La on InAlAs2(110) | ML-r2SCAN meta-GGA | areal energy density of the interface -3.31 J/m^2
Y3Si5 on 3C-SiC(001) | ML-r2SCAN meta-GGA | areal energy density of the interface 1.87 J/m^2
ScAg4 on Cd2SeTe(001) | ML-r2SCAN meta-GGA | areal energy density of the interface -0.13 J/m^2
NiGe on 3C-SiC(001) | ML-r2SCAN meta-GGA | areal energy density of the interface 1.66 J/m^2
CoGa3 on Ge(110) | ML-r2SCAN meta-GGA | areal energy density of the interface 0.83 J/m^2
Zr5Pb3 on GaSb(110) | ML-r2SCAN meta-GGA | areal energy density of the interface -0.10 J/m^2
VPt3 on AlGaAs2(001) | ML-r2SCAN meta-GGA | areal energy density of the interface 0.29 J/m^2
Fe3Pt on GaAs(001) | ML-r2SCAN meta-GGA | areal energy density of the interface 1.80 J/m^2
Ca5Si3 on GaAs(110) | ML-r2SCAN meta-GGA | areal energy density of the interface -0.61 J/m^2
Sc5Si3 on ZnO(0001) | ML-r2SCAN meta-GGA | areal energy density of the interface -4.62 J/m^2
Ti3SiC2 on InAs(110) | ML-r2SCAN meta-GGA | areal energy density of the interface -0.73 J/m^2
Ti3Cu4 on InAlAs2(110) | ML-r2SCAN meta-GGA | areal energy density of the interface 0.06 J/m^2